Mg$_2$Er/AlN(10-10) stack | ML-r2SCAN with HSE06 band edges (remark: this method failed a lab check; 4f levels left out) | Schottky barrier height for electrons: 2.46 eV
Pt$_5$Pd$_5$Mn$_2$ (31-3) surface [C2/m, no. 12] | an ML model of the study of adsorption in HSE06 (starting from r2SCAN's structures) | adsorption energy E$_{ads}$ of CO calculated with the HSE06 hybrid functional: -1.94 eV